CaSi on amorphous SiO2
functional: ML-r²SCAN
remark: a learned potential made the glass
unrelaxed work of separation: 2.01 J/m²